Approximate values from a learned model for materials that may not exist (not first-principles results)

With ML-r²SCAN+rVV10, we obtain for the Ca(001)/Si-terminated A15-type V3Si(111) interface (remark: this method failed a lab check) a work of separation of 1.9 J/m².

Calculations on ScVRh2 in Pccm with ML-DFT (r2SCAN) yield a bulk modulus of 169 GPa.

With ML-hybrid DFT (HSE06), we obtain for LaAl3Te6 in Cc a predicted band gap of 2.1 eV.

With ML-r²SCAN+rVV10, we obtain for the Pt(111)/fluorite-type CoSi2(110) interface (remark: this method failed a lab check) a work of separation of 4.5 J/m².

Calculations on a P63/mmc Ti2AlC(0001) contact to I-42d CuInSe2(110) with ML-r²SCAN+rVV10 with HSE06 band edges (remark: this method failed a lab check) yield an electron barrier of -0.3 eV.

With ML-DFT (r2SCAN), we obtain for a (001)-oriented Cu2ZnGeS4 surface in I-42d an ionization energy of 5.0 eV.

Calculations on SrMgTi2O6 in C2/c with ML-DFT (r2SCAN) yield an electronic permittivity of 3.5.

Calculations on BaCuSn7Sb7Se23 in P-1 with ML-r²SCAN and r²SCAN+rVV10 yield an electronic permittivity of 15.

With ML-r²SCAN+rVV10, we obtain for the IrTe2/monolayer ZrNCl contact a unrelaxed work of separation of 0.2 J/m².

With ML-DFT (r2SCAN), we obtain for Al3O3(PO4) in Cm a shear modulus of 86 GPa.

With ML-DFT (r2SCAN), we obtain for LaThSiO4N in P21/c an electronic permittivity of 4.5.

With ML-r²SCAN+rVV10 with HSE06 band edges, we obtain for a P63/mmc Ru(10-10) contact to R-3m In(01-12) (remark: this method failed a lab check) an electron barrier of 0.4 eV.

Calculations on CsTl4Br5 in Immm with ML-hybrid DFT (HSE06) yield an electronic permittivity of 4.1.

With ML-DFT (r2SCAN), we obtain for the (100) surface of Li2US2O10 in P-1 an ionization energy of 7.9 eV.

With ML-r²SCAN+U and HSE06, we obtain for FeTiSnO6 in P-1 an electronic permittivity of 6.1.

With ML-hybrid DFT (HSE06), we obtain for La8Lu7SmO24 in P-1 (remark: 4f levels left out) a predicted band gap of 6.1 eV.

With ML-r²SCAN+rVV10 with HSE06 band edges, we obtain for the NbC(100)/monolayer α-In2Se3 (octahedral In down) contact (remark: this method failed a lab check) an electron barrier of -0.5 eV.

With ML-r²SCAN+rVV10 with HSE06 band edges, we obtain for Sn incorporated on the Bi sublattice (Sn_Bi) in ordered Bi2Se1.5Te1.5 in Pmc21 (at the allowed chemical potentials that minimize its formation energy) (remark: further charges may be stable) a formation energy with Fermi level in mid gap of 0.4 eV.

Calculations on Pnma CaTiO3(100) on top of P-6m2 GaSe(0001) with ML-r²SCAN+rVV10 (remark: this method failed a lab check) yield a work of separation of 0.3 J/m².

Calculations on glassy Ta17.9Ba6Al4.6Si4.6O66.9 with ML-DFT (r2SCAN) (remark: a learned potential made the glass) yield a static dielectric constant of 13.

Calculations on P6/mmm ScB2(0001) on top of R-3m Sr3P2O8(0001) with ML-r²SCAN+rVV10 (remark: this method failed a lab check) yield a work of separation of 0.5 J/m².

Calculations on the neutral C vacancy (V_C) in ZrRh3C in Pm-3m (μ_C at the C-rich limit) with ML-DFT (r2SCAN) yield a formation energy of -0.8 eV.

With ML-hybrid DFT (HSE06), we obtain for PbNiTeO6 in P312 a predicted band gap of 1.1 eV.

With ML-r²SCAN+rVV10, we obtain for Pnnm FeP2(101) on F-43m BP(100), fit 2 (remark: this method failed a lab check) a work of separation of 3.3 J/m².

Calculations on amorphous Si81Ca19 oxynitride with 59% N with ML-r²SCAN+rVV10 (remark: a learned potential made the glass) yield a density of 2.8 g/cm³.

With ML-r²SCAN+rVV10, we obtain for C8H7SbO9S in P-1 a hole mass of 6 m_e.

With ML-r²SCAN+rVV10, we obtain for the Al(001)/thortveitite-type Y2Si2O7(111) interface (remark: this method failed a lab check) a work of separation of 0.8 J/m².

Calculations on the Fe(110)/scheelite-type BaWO4(101) interface with ML-r²SCAN+rVV10 with HSE06 band edges yield an electron barrier of 1.8 eV.

Calculations on MnTi6SnO16 in Cmm2 with ML-r²SCAN+U+rVV10 and HSE06 yield an electronic permittivity of 5.9.

With ML-r²SCAN+rVV10, we obtain for Cmcm YGe(010) on top of Fm-3m Ag(111) (remark: this method failed a lab check) a work of separation of 1.8 J/m².

Calculations on Si2O9Ir in P4/mmm with ML-DFT (r2SCAN) yield a plasma frequency of 1.4 eV.

With ML-r²SCAN+rVV10, we obtain for the Sb(0001)/ZrO2(210) (polar orthorhombic hafnia type) interface (remark: this method failed a lab check) a work of separation of 0.5 J/m².